Estimated by a model fitted to DFT

C(0001) [P63/mmc]/ThGe(100) [Fm-3m] junction
functional: surrogate r²SCAN+rVV10
work of separation per unit area: 0.4 J/m^2